Machine-learning estimates, not calculations

rutile (titanium dioxide), B-Co pair (B$_\text{Ti}$–Co$_\text{i}$) by ML-HSE06 (remark: shallow levels aren't counted) → transition level above valence band (+1/0) 2.49 eV
quartz (silica) in P3$_{2}$21, trigonal, Mg-vacancy pair (Mg$_\text{Si}$–V$_\text{Si}$) by ML-estimated HSE06 (remark: shallow levels aren't counted) → transition level above valence band (-2/-4) 5.88 eV
rutile SnO2 in P42/mnm, Si on O's site next to interstitial Cu by estimated HSE06 (remark: shallow levels aren't counted) → transition level above valence band (+7/+5) 0.58 eV
sinoite (disilicon dinitride oxide), Sn-Si pair (Sn$_\text{Si}$–Si$_\text{i}$) by ML-estimated HSE06 (remark: shallow levels aren't counted) → transition level above valence band (-1/-2) 5.35 eV
β-gallium(III) oxide, Fe-Mo pair (Fe$_\text{Ga}$–Mo$_\text{Ga}$) by ML-predicted HSE06 (remark: shallow levels aren't counted) → transition level above valence band (+3/+2) 1.24 eV
wurtzite gallium nitride, Li-N pair (Li$_\text{Ga}$–N$_\text{Ga}$) by ML-HSE06 (remark: shallow levels aren't counted) → transition level above valence band (0/-1) 1.79 eV
beta-silicon nitride, Ti-Li pair (Ti$_\text{Si}$–Li$_\text{i}$) by ML-estimated HSE06 (remark: shallow levels aren't counted) → transition level above valence band (-1/-2) 5.44 eV
wurtzite aluminum nitride in P6$_{3}$mc, hexagonal, O-K pair (O$_\text{N}$–K$_\text{i}$) by ML-predicted HSE06 (remark: shallow levels aren't counted) → transition level above valence band (+2/0) 4.15 eV
MgO (magnesium oxide) in Fm$\bar{3}$m, cubic, F-I pair (F$_\text{O}$–I$_\text{O}$) by ML-HSE06 (remark: shallow levels aren't counted) → transition level above valence band (+3/+2) 0.12 eV
4H-SiC in P63mc, Cl on Si's site next to F on C's site by ML-predicted HSE06 (remark: shallow levels aren't counted) → transition level above valence band (0/-1) 2.63 eV
zircon-type hafnium silicate, Cu-N pair (Cu$_\text{Hf}$–N$_\text{i}$) by ML-estimated HSE06 (remark: shallow levels aren't counted) → transition level above valence band (+2/+1) 1.2 eV
InGaZnO$_{4}$ (IGZO) in P2/m, monoclinic, Re-Sn pair (Re$_\text{In}$–Sn$_\text{Ga}$), ordered alloy structure by ML-predicted HSE06 (remark: shallow levels aren't counted) → transition level above valence band (+2/+1) 2.61 eV
A-lanthana, Ge-Te pair (Ge$_\text{La}$–Te$_\text{O}$) by ML-HSE06 (remark: shallow levels aren't counted) → transition level above valence band (-1/-3) 4.46 eV
HfZrO4 in Pc, As on Zr's site next to Sc on Hf's site, an ordered alloy by ML-predicted HSE06 (remark: shallow levels aren't counted) → transition level above valence band (0/-2) 3.58 eV
diamond-cubic Ge in Fd-3m, Cl on Ge's site next to Te on Ge's site by ML-predicted HSE06 (remark: shallow levels aren't counted) → transition level above valence band (0/-1) 0.75 eV
m-zirconium dioxide, C-P pair (C$_\text{O}$–P$_\text{Zr}$) by ML-estimated HSE06 (remark: shallow levels aren't counted) → transition level above valence band (+5/+3) 2.43 eV
Cu$_{2}$O (copper(I) oxide) in Pn$\bar{3}$m, cubic, Br-Mn pair (Br$_\text{O}$–Mn$_\text{i}$) by ML-predicted HSE06 (remark: shallow levels aren't counted) → transition level above valence band (+2/+1) 0.15 eV
bixbyite indium(III) oxide, N-K pair (N$_\text{O}$–K$_\text{i}$) by surrogate HSE06 (remark: shallow levels aren't counted) → transition level above valence band (+4/+3) 0.77 eV
cubic diamond (carbon), Be-La pair (Be$_\text{C}$–La$_\text{C}$) by surrogate HSE06 (remark: shallow levels aren't counted) → transition level above valence band (+1/0) 1.66 eV
2H-MoS2 in P63/mmc, Lu on Mo's site next to P on S's site by surrogate HSE06 (remark: shallow levels aren't counted) → transition level above valence band (-1/-2) 0.63 eV
monoclinic HfO2 in P21/c, Fe on Hf's site next to Si on Hf's site by estimated HSE06 (remark: shallow levels aren't counted) → transition level above valence band (+2/+1) 0.43 eV
2H-WS2 in P63/mmc, Be on W's site next to Be on W's site by ML-predicted HSE06 (remark: shallow levels aren't counted) → transition level above valence band (-1/-2) 0.66 eV
ZB indium phosphide, W-C pair (W$_\text{In}$–C$_\text{i}$) by ML-predicted HSE06 (remark: shallow levels aren't counted) → transition level above valence band (+3/+2) 0.05 eV
alpha-Al2O3 in R-3c, Nb on Al's site next to interstitial Na by ML-predicted HSE06 (remark: shallow levels aren't counted) → transition level above valence band (+3/+2) 3.34 eV
zircon (ZrSiO$_{4}$), Ba-Ga pair (Ba$_\text{Zr}$–Ga$_\text{Si}$) by ML-HSE06 (remark: shallow levels aren't counted) → transition level above valence band (-1/-2) 1.92 eV
cubic boron arsenide in F$\bar{4}$3m, cubic, O-Zr pair (O$_\text{As}$–Zr$_\text{B}$) by estimated HSE06 (remark: shallow levels aren't counted) → transition level above valence band (+2/+1) 0.03 eV
diamond cubic silicon, Ge-Be pair (Ge$_\text{Si}$–Be$_\text{i}$) by ML-predicted HSE06 (remark: shallow levels aren't counted) → transition level above valence band (+2/0) 0.49 eV
zinc-blende gallium arsenide, Li-Mg pair (Li$_\text{Ga}$–Mg$_\text{Ga}$) by estimated HSE06 (remark: shallow levels aren't counted) → transition level above valence band (-2/-3) 0.75 eV
zinc-blende SiGe, I-Li pair (I$_\text{Ge}$–Li$_\text{i}$), ordered alloy structure by ML-HSE06 (remark: shallow levels aren't counted) → transition level above valence band (+2/0) 0.71 eV
ZnSe, B-for-Zn substitution neighboring a C interstitial by surrogate HSE06 (remark: shallow levels aren't counted) → transition level above valence band (+2/+1) 0.19 eV
zinc-blende boron nitride, Zr-H pair (Zr$_\text{B}$–H$_\text{i}$) by ML-estimated HSE06 (remark: shallow levels aren't counted) → transition level above valence band (+2/0) 2.8 eV
wurtzite zinc oxide, Cu-Ge pair (Cu$_\text{Zn}$–Ge$_\text{Zn}$) by surrogate HSE06 (remark: shallow levels aren't counted) → transition level above valence band (+2/+1) 1.89 eV